## NbO5P in Pna2_1, no. 33, calculated at 300 K
ML-r2SCAN meta-GGA results
median heat-carrier speed: 2.41 km/s

## MgMn2Te2O10 in P-1, at 300 K
ML-r²SCAN+U results
median heat-carrier speed: 3.41 km/s

## IrCuCl6 in C2, no. 5, calculated at 300 K
ML-r²SCAN+rVV10 results
median heat-carrier speed: 1.79 km/s

## Y4MgSi3O13 in P6_3, no. 173, calculated at 300 K
ML-r2SCAN meta-GGA results
median heat-carrier speed: 2.91 km/s

## Bi2Zr6O15 in Pc, no. 7, calculated at 300 K
ML-r2SCAN meta-GGA results
median heat-carrier speed: 2.28 km/s

## Co8Fe7Mg7O29 in C2/c, no. 15, calculated at 300 K
ML-r²SCAN+U results
median heat-carrier speed: 4.14 km/s

## CuTlY3Na2F14 in Fm-3m, no. 225, calculated at 300 K
ML-r2SCAN meta-GGA results
median heat-carrier speed: 2.10 km/s

## Sn2Cu3Ge3As6 in I-43m, no. 217, calculated at 300 K
ML-r2SCAN meta-GGA results
median heat-carrier speed: 1.88 km/s

## LaSi3N5 in P2_12_12_1, no. 19, calculated at 300 K
ML-r2SCAN meta-GGA results
median heat-carrier speed: 3.81 km/s

## CsY5S8 in C2/m, at 300 K
ML-r2SCAN meta-GGA results
median heat-carrier speed: 2.09 km/s

## RaDy2In2O7 in P42/mnm, at 300 K
ML-r2SCAN meta-GGA results
median heat-carrier speed: 2.40 km/s

## CaAs2O4 in P4_2/mbc, no. 135, calculated at 300 K
ML-r²SCAN+U results
median heat-carrier speed: 2.42 km/s